Estimates, from a fitted model

# ML-estimated formation enthalpy [eV/atom]
NbH4IO4, -1.4
TaTmO4, -3.6
Bi2SI4, -0.39
CrS3, -0.63
Cs2Se, -1.3
SrCa15Mg9, -0.11
TbSb2, -0.9
InO2NCl4, -0.67